The following values are all machine-learning estimates of the named functional's results, rather than calculations or measurements. Some random noise has been added.

Entry for Nb on SiGe(001) with interstitial Na at the interface (remark: an idealized interface): estimated r2SCAN best-site segregation energy (interface minus semiconductor interior) = -1.2 eV.
With estimated r2SCAN, the interfacial dopant segregation energy for one Mn atom in an interstitial position sitting between the TiIr film and the Ge(001) surface (remark: an idealized interface) is about -2.1 eV.
Here the dopant segregation energy (positive if the dopant prefers the semiconductor interior to every interface site) for Ag at an interstitial site at the boundary between Si(001) and a film of TaSn2 (remark: an idealized interface) is given by estimated r2SCAN as about -2.7 eV.
Using estimated r2SCAN, we find that the segregation energy (best interface site versus semiconductor bulk, negative values favour pile-up) for substitutional S placed at the Pt2Si-on-SiGe(001) interface (remark: an idealized interface) is -0.1 eV.
In the estimated r2SCAN description of Mn at an interstitial site located at the Si(110)/Cu boundary (remark: an idealized interface), the interface segregation energy is about -1.7 eV.
Estimated r2SCAN predicts the segregation energy (best interface site versus semiconductor bulk, negative values favour pile-up) for a single Zn interstitial at the interface of Si(110) with an overlayer of In (body-centred tetragonal) (remark: an idealized interface) to be -2.3 eV.
Result for the SrSi/Ge(001) heterointerface hosting a substitutional Sn atom (remark: an idealized interface), estimated r2SCAN level, segregation energy per dopant atom: about -0.20 eV.
The short answer is that the estimated r2SCAN segregation energy (negative when the best interface site is more stable than a site inside the semiconductor) for Sb occupying one Ge site at the junction of Zr5Ge3 (Mn5Si3 type) and Ge(110) (remark: an idealized interface) is -1.1 eV.
The estimated r2SCAN result for the interfacial dopant segregation energy of one Al atom in an interstitial position at the Cr3Ge/Ge(111) interface (remark: an idealized interface) is about -3.4 eV.
System: an interstitial Co atom located at the SiGe(001)/Sb boundary (remark: an idealized interface); functional: estimated r2SCAN; interface segregation energy (referenced to the dopant inside the semiconductor, negative if the best interface site attracts it): -1.3 eV.
In the case of a single As atom replacing Ge at the Ru/Ge(111) interface (remark: an idealized interface), the energy of segregation (dopant at the optimal interface site minus dopant in the semiconductor) from estimated r2SCAN is -1.5 eV.
With the estimated r2SCAN functional, the segregation energy for B at a site normally held by Si at the buried interface of Zr2Si-covered Si(111) (remark: an idealized interface) works out to -1.1 eV.
At the estimated r2SCAN level, the best-site segregation energy for As on the Ge sublattice placed at the Mo8P5-on-Ge(001) interface (remark: an idealized interface) is -1.2 eV.
For an interface between MoN (rock salt) and Si(001) containing a single P atom replacing Si (remark: an idealized interface), estimated r2SCAN gives the segregation energy (negative when the best interface site is more stable than a site inside the semiconductor) as -1.3 eV.
Modelling GdSi2 (ThSi2 type) on Ge(001) with H at an interstitial site at the interface (remark: an idealized interface) with estimated r2SCAN, one finds that the interface segregation energy is about -1.91 eV.
The estimated r2SCAN interfacial segregation energy for an interface between Pd5B2 and Si(111) containing the Cl interstitial (remark: an idealized interface) is -3.4 eV.
The solute segregation energy (energy with the dopant at its preferred interface site less that with it in the semiconductor) for interstitial Mo at the interface of Si(110) with an overlayer of W (remark: an idealized interface), according to estimated r2SCAN, is -1.6 eV.
